Machine-learning estimates, not calculations

* α-quartz SiO2, P substituting for O adjacent to the H interstitial: ML-predicted HSE06 binding energy of the neutral pair 4.7 eV
* 2H-AlN, Zn on Al's site next to interstitial N: ML-estimated HSE06 binding energy (positive if they attract) (Zn_Al(0) + N_i(+1) → Zn_Al–N_i(+1)) 1.41 eV
* o-HfO2 (Pca21), single W atom replacing Hf and one Mn atom in place of a host Hf atom side by side: ML-HSE06 (remark: shallow levels aren't counted) thermodynamic charge transition level (-5/-6) from the valence band 5.57 eV
* ZrO2 (P21/c), Be migration by the vacancy mechanism, monoclinic, on Zr's site, paired with a vacancy of Zr, charge -6: ML-r2SCAN rate-limiting migration barrier 1.85 eV
* h-BN, N substituting for B with Zr substituting for B as its nearest neighbour: ML-HSE06 (remark: shallow levels aren't counted) +1/0 level relative to the VBM 3.2 eV
* ceria (CeO2), nearest-neighbor pair of substitutional Te on the O sublattice and B at a Ce site: surrogate HSE06 (remark: shallow levels aren't counted) thermodynamic +5/+3 level above the valence band 1.17 eV
* Ge-I, In at a site normally held by Ge next to Al at a site normally held by Ge: estimated HSE06 binding energy (attraction positive) for Al_Ge(-1) + In_Ge(-1) → Al_Ge–In_Ge(-2) -0.64 eV
* GeO2 (P3121), interstitially diffusing Mn, q = +3, α-quartz: estimated r2SCAN energy barrier for diffusion (excluding formation) 0.39 eV
* hexagonal GaN, Mn_Ga-Zn_Ga pair: ML-estimated HSE06 binding energy (attraction positive) for Mn_Ga(+2) + Zn_Ga(-1) → Mn_Ga–Zn_Ga(+1) 1.09 eV
* BeO (P63mc), Br_int in charge state +3, wurtzite: ML-estimated r2SCAN migration enthalpy 2.58 eV
* zinc-blende GaAs, Mo substituting for Ga paired with a H_i interstitial: estimated HSE06 binding energy (positive if they attract) (Mo_Ga(0) + H_i(-1) → Mo_Ga–H_i(-1)) 0.67 eV
* zinc-blende InP, complex of C in place of one P atom and a Nb atom occupying an In site: ML-HSE06 binding energy associated with C_P(-1) + Nb_In(+1) → C_P–Nb_In(0) 0.46 eV
* orthorhombic Si2N2O, Ag_Si-K_i pair: surrogate HSE06 (remark: shallow levels aren't counted) 0/-1 ionization level above the VBM 1.87 eV
* Al2O3 (C2/m), +1 state of diffusing Cr interstitials, θ-phase: surrogate HSE06 energy barrier for diffusion (excluding formation) 0.42 eV
* β-Ga2O3, F on O's site next to interstitial N: surrogate HSE06 complex binding energy with E_F at the host's own trapped hole's level -0.87 eV
* SiC (F-43m), Mg migration by the interstitial mechanism, 3C, charge 0: ML-r2SCAN migration barrier 1.96 eV
* 2H-MoS2 (P63/mmc), Ca on Mo's site next to interstitial vanadium (V, which isn't a vacancy): ML-predicted DFT-HSE06 (remark: shallow levels aren't counted) transition level ε(+1/0) measured from the VBM 0.13 eV
* cubic diamond (C), Ge on the C site next to La replacing a C atom: estimated HSE06 binding energy (positive if they attract) (Ge_C(0) + La_C(0) → Ge_C–La_C(0)) 0.08 eV
* rhombohedral LaAlO3, Re substituting for La with a single Li atom replacing La as its nearest neighbour: estimated HSE06 association energy for Li_La(-2) + Re_La(+4) → Li_La–Re_La(+2) 1.44 eV
* tetragonal SrTiO3, complex of Mo in place of one Sr atom and Sn in place of one Ti atom: estimated HSE06 (remark: shallow levels aren't counted) position of the 0/-1 level above the VBM 3.34 eV
* MgO, Pt_i [+2], rock-salt: ML-estimated HSE06 diffusion barrier 1.42 eV
* CuAu-I ordered InGaAs2 (P-4m2), tantalum in place of one gallium atom next to a sodium atom at an interstitial site, an ordered alloy: ML-predicted HSE06 binding energy evaluated at the valence band's top -0.51 eV
* rutile TiO2, Sb(i) carrying total charge +3: ML-HSE06 hopping barrier for long-range diffusion 1.44 eV
* zircon, ZrSiO4, Ni on Si's site next to Sn on Zr's site: ML-predicted HSE06 defect-pair binding energy for Ni_Si(+2) + Sn_Zr(0) → Ni_Si–Sn_Zr(+2) 0.13 eV